These calculated values have been blurred a little, so none is exact

Within approximate HSE06, a complex of S in place of one Si atom and a N interstitial in silicon is found to have a pair binding energy (S_Si(+1) + N_i(0) → S_Si–N_i(+1)) of 1.82 eV. Within approximate HSE06, the O vacancy paired with the O vacancy in zircon, ZrSiO4 is found to have a binding energy of the pair in charge state +4 of 1.22 eV. Within approximate HSE06, Sr on Hf's site next to W on Hf's site in monoclinic HfO2 (remark: the host may rearrange around Sr_Hf(0)) is found to have a charge-neutral pair binding energy of 5.31 eV. Within approximate HSE06, the +1 state of mobile interstitial Na in Cu2O (cuprite) is found to have an energy barrier for diffusion (excluding formation) (in all three dimensions) of 0.02 eV. Within approximate HSE06, a vacancy on the C sublattice immediately neighbouring Cl at a site normally held by C in 4H-SiC (remark: Cl_C–v_C(+4) may not be converged) is found to have a binding energy of the pair in charge state +4 of -0.4 eV. Within approximate HSE06, a Be atom occupying an In site next to O replacing a P atom in zinc-blende InP is found to have a (+2/0) level measured from the valence band maximum of 0.4 eV. Within approximate HSE06, the nearest-neighbour configuration of the N-on-O substitution and F on the O sublattice in α-quartz SiO2 (remark: F_O–N_O(0) has rearranged away from the named sites; the host may rearrange around F_O(0)) is found to have a binding energy (positive if they attract) (between neutral defects) of 5.43 eV. Within approximate HSE06, a complex of substitutional Si on the As site and the Si_As substitutional defect at nearest-neighbour separation in zinc-blende GaAs is found to have a binding energy of the complex formed via Si_As(-1) + Si_As(-1) + h⁺ → Si_As–Si_As(-1) of 0.31 eV. Within approximate HSE06, Sr at a La site next to a vacancy on the La site in hexagonal La2O3 (remark: Sr_La–v_La(+1) can rearrange into a lower defect; the host may rearrange around Sr_La–v_La(+1); a lower state of Sr_La–v_La(+1) may be missing; the host may rearrange around Sr_La–v_La(0)) is found to have a +1/0 level, VBM-referenced of 0.78 eV. Within approximate HSE06, a single Zn atom replacing Al next to one F atom in place of a host O atom in alpha-Al2O3 (R-3c) is found to have a binding energy (positive if they attract) (Fermi level at the valence band's top) of 0.19 eV. Within approximate HSE06, the -1 state of F_i in In0.5Ga0.5As, with In and Ga in alternate (001) planes (the real alloy is mostly random) (remark: The lowest form's or the saddle's largest moves, in the smaller cell and then in HSE06, add up to over 0.8 Å, so HSE06's value is less sure) is found to have a migration energy (within the (0 0 1) plane) of 0.67 eV. Within approximate HSE06, the F_O-H_i pair in α-SnO is found to have a binding energy (positive if they attract) (between neutral defects) of 0.75 eV. Within approximate HSE06, the nearest-neighbour pair of an empty Ga lattice site and substitutional Al on the Ga site in wurtzite GaN is found to have a -2/-3 charge-state transition energy above the VBM of 1.9 eV. Within approximate HSE06, C at a N site next to Hf replacing a Si atom in β-Si3N4 is found to have a complex binding energy, C_N(+1) + Hf_Si(0) → C_N–Hf_Si(+1) of -0.77 eV. The +2 state of Sn on interstitial sites in C (diamond-cubic) was studied in approximate r2SCAN (remark: r2SCAN's barrier changed by -0.55 eV from the smaller supercell to the larger, so it may not be converged in the cell's size; In r2SCAN a form with the displaced host atom further from the guest, or the host further rearranged, lies up to 0.5 eV below the lowest compact form), where its migration barrier (in all three dimensions) equals 4.63 eV. Ni migration by the interstitial mechanism in LiTaO3 (R3c) (rhombohedral, charge 0) was studied in approximate HSE06, where its migration barrier (within the (0 0 1) plane) equals 0.63 eV. Within approximate HSE06, a tin atom occupying an indium site paired with a missing zinc atom in InGaZnO4 (P2/m) (an ordered alloy) (remark: the host may rearrange around Sn_In–v_Zn(+1); Sn_In–v_Zn can rearrange into a lower defect; the host may rearrange around v_Zn(0)) is found to have a binding energy of the +1 complex of 0.25 eV. An empty N lattice site and Zr occupying one Al site side by side in wurtzite AlN was studied in approximate HSE06, where its location of ε(+2/+1) above the valence band edge equals 2.5 eV. Within approximate HSE06, Si on the B site beside Mg in place of one B atom in h-BN (P63/mmc) is found to have a binding energy for Mg_B(-1) + Si_B(+1) → Mg_B–Si_B(0) of 1.08 eV. Within approximate HSE06, lithium substituting for gallium beside beryllium on the gallium site in monoclinic Ga2O3 is found to have a transition level above valence band (-1/-2) of 1.99 eV. The +2 state of the interstitial Ca atom in zinc-blende ZnSe was studied in approximate r2SCAN, where its migration enthalpy (in all three dimensions) equals 1.54 eV.